formula & space group & theory & L* \\
\hline
Cu2InAu3 & P4/mmm & ML-DFT-r2SCAN & 87.1 \\
cubic CoRuGaAl & F-43m & ML-DFT-r2SCAN & 77.3 \\
Bi4Rh5Ga & Pmmm & ML-DFT-r2SCAN & 78.4 \\
LaBe2PdGa4 & R-3m & ML-DFT-r2SCAN & 79.3 \\
Zr2IrZn & I4/mmm & ML-DFT-r2SCAN & 78.2 \\
Y8Mg21Sc2Ru12 & I-4m2 & ML-DFT-r2SCAN & 79.3 \\
tetragonal Sc$_2$NbAl$_5$CuPd$_9$ & P4mm & ML-DFT-r2SCAN & 75.6 \\
rhombohedral Mg$_5$P$_3$ & R-3m & ML-DFT-r2SCAN & 60.6 \\
triclinic BiSbP & P-1 & ML-r2SCAN+rVV10 & 81.0 \\
La9Mn2Ge7Ir12 & P2/m & ML-DFT-r2SCAN & 75.0 \\
orthorhombic Mg$_4$PdBi & Immm & ML-DFT-r2SCAN & 83.0 \\
tetragonal Au$_2$Zn$_4$IrGe$_3$ & P-4m2 & ML-DFT-r2SCAN & 81.0 \\